Surrogate-model predictions

Crystal	Theory	Remark	Result
P-62m TaN(10-10) on Pnma LaScO3(001)	ML-estimated r2SCAN+rVV10	this method failed a lab check: work of separation	interface separation energy 2.37 J/m2
F-43m ZnSe(110) on F-43m GaP(110)	ML-estimated r2SCAN+rVV10	-	interface separation energy 1.56 J/m2
I4/mmm ZrH2(112) on Pm-3m LaZn(110)	ML-estimated r2SCAN+rVV10	-	interface separation energy 1.81 J/m2
film of Sb(0001) on YTaO4(010)	ML-estimated r2SCAN+rVV10	this method failed a lab check: a work of adhesion's change between two substrates	work of interfacial separation per unit area 0.34 J/m2
HfIr3(111) on top of SiO2(101) [P41212]	ML-estimated r2SCAN+rVV10	this method failed a lab check: work of separation	interface separation energy 2.8 J/m2
I4/mcm Ta2Si(211) on P4/nmm BaHCl(001)	ML-estimated r2SCAN+rVV10	this method failed a lab check: work of separation	interface separation energy 0.67 J/m2
Cmcm YGe3(010) on Pm-3m ScAl3(100)	ML-estimated r2SCAN+rVV10	-	interface separation energy 2.72 J/m2
W2C(101) on top of CsAu(110)	ML-estimated r2SCAN+rVV10	this method failed a lab check: work of separation	interface separation energy 1.55 J/m2
Sn(101) on top of Ti2O(10-10)	ML-estimated r2SCAN+rVV10	-	interface separation energy 3.25 J/m2
film of Mo(110) on PtSi(210)	ML-estimated r2SCAN+rVV10	this method has passed no lab check, and failed one on pairs that react	work of interfacial separation per unit area 3.61 J/m2
Pm-3m KMgH3(110) on P-43m Cu3NbSe4(110)	ML-estimated r2SCAN+rVV10	-	interface separation energy 0.96 J/m2
I-42d AgAlSe2(101) on F-43m CdS(110)	ML-estimated r2SCAN+rVV10	-	interface separation energy 0.46 J/m2